Values estimated by a neural network for materials that may not exist (not first-principles results):

Crystal	Space group	System	Method	Remark	(0/-) thermodynamic transition level below the conduction band edge [eV]
BaPdTe	I41md	interstitial H	ML-r2SCAN+rVV10 with HSE06 band edges	further charges may be stable	0.6
boron disulfide	P2$_{1}$/c	P$_{S}$ center	ML-r2SCAN+rVV10 with HSE06 band edges	further charges may be stable	1.2
calcium thiocyanate	C2/c	Cu$_{i}$ center	ML-r2SCAN with HSE06 band edges	further charges may be stable	1.2
Fe4 O9 Sb2	Pbam	Sn$_{Sb}$ center	ML-HSE06	further charges may be stable	1.8